A machine-learned model estimated all of the following values to approximate the stated functional; they are not calculations or measurements. Some random noise has been added.

For an interstitial Fe atom neighboring a Ge substitutional on Zn in zincblende zinc selenide (#216), the E_bind (neutral defects, > 0 is attractive) at the estimated hybrid DFT (HSE06) level of theory is 0.99 eV.
In estimated hybrid DFT (HSE06), the association energy (neutral defects, > 0 is attractive) associated with a defect pair of substitutional nitrogen and the tungsten interstitial (N_Ge–W_i) in diamond-cubic germanium (Fd-3m) is 3.06 eV.
According to estimated hybrid DFT (HSE06), the pairing energy (positive if bound) for neutral defects for a tantalum–cobalt defect pair (Ta_i–Co_i) in monoclinic ZrO2 equals about 0.0 eV.
Next is the carbon-on-S substitution directly beside barium on the W sublattice in monolayer WS2 (remark: all defects neutral), where estimated hybrid DFT (HSE06) puts the pairwise binding energy at 2.8 eV.
Question: For the Cr–Co complex (Cr_Si–Co_i) in zinc-blende Si0.5Ge0.5 (ordered alloy), what is the association energy (positive means attraction) for neutral pair from neutral constituents in estimated hybrid DFT (HSE06)? Answer: 1.79 eV.
As for Sb (0001)/orthorhombic perovskite-structured LaGaO3 (120) with 1.60 ML of aluminum between film and substrate (remark: not checked against measurements), the separation energy per unit area (after relaxation, impurity kept on the side that minimizes the energy) with estimated DFT (r2SCAN) comes out at about 0.68 J/m^2.
Estimated DFT (r2SCAN) puts the segregation energy (final minus initial energy as the dopant leaves the semiconductor interior for the best interface site) for the Nb (bcc)/Ge (111) interface with the S_Ge substitutional defect (remark: an idealized interface) at about -3.4 eV.
